Estimated by a model fitted to DFT

According to ML-predicted r2SCAN+rVV10, a Zr5Te4 (110)/ZrSiO4 (110) stack (remark: this method failed a lab check: work of separation) has a work of separation of 0.7 J/m². At the ML-predicted r2SCAN+rVV10 level, an YPt3 (110)/YNi2 (110) stack shows a work of separation of 4.5 J/m². At the ML-predicted r2SCAN+rVV10 level, a Cu2ZnSiTe4 (001)/Ba2MgWO6 (100) stack shows a work of separation of 1.1 J/m². At the ML-predicted r2SCAN+rVV10 level, a NbIr (101)/Sb2Te (0001) stack shows a work of separation of 1.8 J/m².